Properties predicted by machine learning for known or invented materials:

MgY2O4 (Fd-3m), (111) surface by ML-r2SCAN -> E_surf 1.4 J m-2